Estimates, from a fitted model

The reference value for the ML-estimated lattice constant a of Ir₄Ru [Fm3̄m] is 4.21 Å.
Room-temperature ML-estimated cell parameter a of TmSi₂Pt₅ (I4/mmm): 3.695 Å
CaHfGe₄ (Fd3̄m) has an ML-estimated lattice constant a that is 11.32 angstroms.